Estimates, from a fitted model

For each compound: ML-estimated band gap [electronvolts]; ML-estimated high-frequency permittivity; ML-estimated volume per atom [Å³]; ML-estimated enthalpy of formation from the elements [eV/atom]
TlGaO$_{0.08}$S$_{1.92}$: 2.72 6.4 24.2 -0.73
Al$_5$AgSe$_8$: 2.81 5.5 24.4 -0.98
MgAg$_2$SnS$_4$: 2.17 5.4 23.5 -0.65
NaAl$_3$Se$_5$: 3.52 4.7 25.3 -1.17
InLi3N2: 2.12 5.4 10.13 -0.49
Zn0.2Cd0.8As: 0.64 15 23.0 -0.15
Rb$_4$(ZrTe$_5$)$_3$: 0.90 9 35.5 -0.86
SnTe0.9996I0.0004: 0.22 46 31.5 -0.31
BaIn$_2$SnSe$_6$: 1.80 6.6 29.2 -0.95
Sn$_{0.01}$TeGe$_{0.99}$: 0.65 41 27.3 -0.23
Cs$_2$AgEuCl$_6$ (space group Fm$\bar{3}$m): 2.56 3.3 30.7 -2.07
SrLu$_2$O$_4$: 5.36 3.9 14.02 -3.66
Cd0.971In0.029O (space group Fm-3m): 2.56 5.2 13.03 -1.34
Ba$_6$Ag$_3$Se$_2$Br$_{23}$: 2.48 3.9 33.0 -1.49
HfLaHO$_4$: 5.31 4.0 12.60 -3.25
CsBa$_{0.99}$Ca$_{0.01}$AsS$_4$ (space group Pnma): 2.91 4.2 30.1 -1.24